Estimated by a model fitted to DFT

beta-silicon nitride [#176], Nb$_{Si}$-B$_{Si}$ associate by ML-HSE06 => association energy for neutral pair from neutral constituents (positive means attraction) 3.28 eV
2H-tungsten disulfide [#194], Nb$_{W}$-La$_{W}$ associate by surrogate HSE06 => association energy for neutral pair from neutral constituents (positive means attraction) 0.7 eV
zinc-blende gallium arsenide, Ta$_{Ga}$-C$_{Ga}$ associate by ML-HSE06 => association energy for Fermi energy at the valence band edge (positive means attraction) -0.37 eV
ferroelectric orthorhombic hafnium oxide, In$_{Hf}$-C$_{Hf}$ associate by ML-HSE06 => association energy for Fermi level at the host's own trapped hole's level (positive means attraction) 0.58 eV
beta-gallium oxide [#12], La$_{Ga}$-Fe$_{Ga}$ associate by ML-predicted HSE06 => association energy for (Fe$_{Ga}$–La$_{Ga}$) (q = 0) formed from Fe$_{Ga}$ (q = 0) + La$_{Ga}$ (q = 0) (positive means attraction) 0.1 eV
4H-silicon carbide, Ni$_{i}$-Bi$_{C}$ associate by estimated HSE06 => association energy for (Bi$_{C}$–Ni$_{i}$) (q = 0) formed from Bi$_{C}$ (q = 0) + Ni$_{i}$ (q = 0) (positive means attraction) 0.77 eV
α-quartz silica [#154], V$_{Si}$-N$_{O}$ associate by ML-estimated HSE06 => association energy for neutral pair from neutral constituents (positive means attraction) 3.3 eV
zinc-blende indium phosphide, O$_{P}$-Ge$_{In}$ associate by ML-predicted HSE06 => association energy for (Ge$_{In}$–O$_{P}$) (q = +1) formed from Ge$_{In}$ (q = +1) + O$_{P}$ (q = 0) (positive means attraction) 0.32 eV
ordered Hf$_{0.5}$Zr$_{0.5}$O$_2$ [#7], Ta$_{Zr}$-Sr$_{Hf}$ associate, compositionally ordered alloy by ML-HSE06 => association energy for (Sr$_{Hf}$–Ta$_{Zr}$) (q = -3) formed from Sr$_{Hf}$ (q = -2) + Ta$_{Zr}$ (q = -1) (positive means attraction) -0.05 eV
monoclinic zirconia [#14], O$_{i}$-Se$_{O}$ associate by estimated HSE06 => association energy for Fermi energy at the conduction band edge (positive means attraction) 0.41 eV
IGZO [#10], Li$_{Zn}$-Cd$_{Ga}$ associate, compositionally ordered alloy by ML-predicted HSE06 => association energy for (Cd$_{Ga}$–Li$_{Zn}$) (q = -1) formed from Cd$_{Ga}$ (q = 0) + Li$_{Zn}$ (q = -1) (positive means attraction) 0.23 eV
zincite (zinc oxide), C$_{Zn}$-Al$_{Zn}$ associate by ML-estimated HSE06 => association energy for neutral pair from neutral constituents (positive means attraction) 0.27 eV